ML estimates for known or invented materials (not first-principles results)

| formula | space group | system | method | remark | result |
|---|---|---|---|---|---|
| GaNiPd3 | C2/m | - | ML-DFT (r2SCAN) | - | predicted band gap 0.0 eV |
| film of CuZn(110) on LaInO3(001) | - | - | ML-r²SCAN+rVV10 | this method failed a lab check | ideal work of separation 1.4 J m-2 |
| IrNi6Zn5 | Immm | - | ML-DFT (r2SCAN) | - | plasma frequency 3.5 eV |
| Fm-3m Li2S(110) on P-6m2 MoC(10-10) | - | - | ML-r²SCAN+rVV10 | this method failed a lab check | ideal work of separation 1.1 J m-2 |
| trigonal CaI2(0001) on top of rhombohedral Sr2NBr(10-14) | - | - | ML-r²SCAN+rVV10 with HSE06 band edges | - | barrier height for holes going from the film to the substrate -3.0 eV |
| CuSe2–CdZnTe2(001) interface | - | - | ML-DFT (r2SCAN) | - | energy per unit interface area 0.2 J m-2 |
| a-(In2O3)0.434(Ga2O3)0.336(SiO2)0.23 | - | - | ML-DFT (r2SCAN) | a learned potential made the glass | static relative permittivity εr 13 |
| CdS0.75Te0.25/In0.125Ga0.875As heterostructure (substrate: GaAs(001)) | - | - | ML-HSE06 with spin–orbit coupling | this method failed a lab check | barrier height for electrons going from the first layer to the second layer 0.3 eV |
| NaGaMo3O8 | P63mc | - | ML-hybrid DFT (HSE06) | - | predicted band gap 2.6 eV |
| AlBr6CuNi(11-26) | R3 | - | ML-r²SCAN+rVV10 | - | valence band maximum below the vacuum level 6.0 eV |
| Cd6Hg4Se15Zn5(1 2 3) | Immm | - | ML-r²SCAN+rVV10 | - | surface formation energy 0.4 J m-2 |
| Mo2O6VZr | P2_1/c | - | ML-DFT (r2SCAN) | - | predicted band gap 0.7 eV |
| NpS4Sr2 | P-1 | S antisite on the Sr site, in the growth regime where the defect forms most readily | ML-r²SCAN+rVV10 with HSE06 band edges | further charges may be stable | formation energy (EF = Eg/2) 1.9 eV |
| GaVO4 (gallium vanadate) | Cmcm | substitutional Mg impurity at the Ga site | ML-r²SCAN with HSE06 band edges | further charges may be stable | charge-state transition level (+1/0) referenced to the VBM 0.5 eV |
| film of RuAl(110) on LaGaO3(120) | - | - | ML-r²SCAN+rVV10 with HSE06 band edges | - | n-SBH 2.3 eV |
| Dy–InAs(100) interface | - | - | ML-DFT (r2SCAN) | - | energy per unit interface area -3.3 J m-2 |
| Fe7O24Ti6Y | P1 | - | ML-DFT (r2SCAN) | - | effective mass (holes) 5 m0 |
| Sc3WO6 | R-3 | (21-34) surface | ML-r²SCAN+U | - | valence band maximum below the vacuum level 3.7 eV |
| Au3Co16Ru2Zr21 | Pm | - | ML-DFT (r2SCAN) | - | predicted band gap 0.0 eV |
| AgI4 | P1 | carriers: holes | ML-HSE06 with spin-orbit coupling where it matters, averaged at 300 K | - | avg. mh* at the HSE06 level 1.1 m0 |
| Cu2PtSc | I4/mmm | - | ML-DFT (r2SCAN) | - | enthalpy of formation -0.6 eV/atom |
| CrGeO3SeTl | Cm | - | ML-hybrid DFT (HSE06) | - | predicted band gap 2.2 eV |
| a-Si7Sb23Te53S17 (at.%) | - | - | ML-r²SCAN+D3 | a learned potential made the glass | ΔE_form -0.1 eV/atom |
| SrSe (strontium selenide) | Fm-3m | substitutional N impurity at the Se site | ML-hybrid DFT (HSE06) | further charges may be stable | acceptor ionization energy (0/-1) 1.5 eV |